ML-r2SCAN+rVV10 gives Cs5Na4Bi (space group P4/m, No. 83) a bulk modulus of 8 GPa.

ML-r2SCAN meta-GGA predicts that La4Cu3As4AuO4 (space group P4/mmm, No. 123) has a bulk modulus of 85 GPa.